# ML estimates for known or invented materials (not calculations)

AuPdY3 (R3, no. 146), (01-15) face; an ML model of the study of adsorption in HSE06+D4 (starting from r2SCAN's structures); adsorption energy of CO by HSE06+D4 -2.92 eV
Ni5SiTe2 (I4/mmm, no. 139), (103) face; ML-r²SCAN; adsorption energy of H by r2SCAN -0.49 eV
SnPd2La (Fm-3m, no. 225), (111) face; ML-RPBE; adsorption energy of Cl by RPBE -1.84 eV
CuIn5Ca2P2S7 (Pba2, no. 32), (100) face; ML-RPBE; adsorption energy of H by RPBE 0.01 eV
Zn3MgCa3 (P2_1/m, no. 11), (001) face; ML-RPBE; adsorption energy of Cl by RPBE -2.52 eV
CuAgPt4 (Cm, no. 8), (001) face; ML-RPBE; adsorption energy of N by RPBE 1.60 eV
Co21P2Mg6 (Fm-3m, no. 225), (111) face; ML-RPBE; adsorption energy of S by RPBE -2.22 eV
Bi2Gd2Cs2S (I4/mmm, no. 139), (112) face; an ML model of the study of adsorption in HSE06+D4 (starting from r2SCAN's structures); adsorption energy of H2O by HSE06+D4 -0.83 eV